Estimated by a model fitted to DFT

β-Si3N4, nearest-neighbor pair of substitutional C on the N sublattice and an As atom occupying a N site | estimated HSE06 | binding energy with pair and constituents neutral: 0.55 eV
cubic InP [F-43m], carbon in place of one indium atom next to an Y_In substitution | ML-predicted HSE06 | binding energy (positive if they attract) (between neutral defects): 0.3 eV
4H-SiC, 1NN complex of the F_C substitutional defect with the O-on-C substitution | ML-HSE06 | fixed-charge binding energy for F_C(-1) + O_C(0) → F_C–O_C(-1): 1.72 eV
bixbyite In2O3, Ba at an In site next to interstitial Cr | estimated HSE06 | neutral complex dissociation energy: 2.45 eV
beta-Ga2O3, complex of the F_O substitutional defect and Si occupying one O site at nearest-neighbour separation | ML-HSE06 | binding energy (positive if they attract) (F_O(+1) + Si_O(+2) → F_O–Si_O(+3)): -0.3 eV
wurtzite GaN, nearest-neighbor pair of a Be interstitial and an Y atom occupying a Ga site | ML-predicted HSE06 | complex binding energy with E_F at the conduction band's bottom: 0.37 eV
hexagonal BN, substitutional Ca on the B sublattice next to Fe on the B site | surrogate HSE06 | pair binding energy (Ca_B(-1) + Fe_B(0) → Ca_B–Fe_B(-1)): 0.62 eV
monoclinic HfO2, bromine replacing an oxygen atom paired with a H_i interstitial | ML-estimated HSE06 | neutral binding energy: 3.19 eV
silicon, substitutional P on the Si sublattice paired with interstitial Cr | estimated HSE06 | defect-pair binding energy for P_Si(+1) + Cr_i(+1) → P_Si–Cr_i(+2): -0.44 eV
diamond, O at an interstitial site in the first coordination shell of Ga at a site normally held by C | estimated HSE06 | binding energy, neutral complex from neutral partners: 1.65 eV
zinc-blende ZnSe, B_Zn-B_Zn pair | estimated HSE06 | charge-conserving binding energy for B_Zn(-1) + B_Zn(+1) → B_Zn–B_Zn(0): 0.99 eV
orthorhombic Si2N2O, 1NN complex of a single Cr interstitial with the P-on-Si substitution | estimated HSE06 | binding energy (positive if they attract) (Fermi level at the valence band's top): -1.56 eV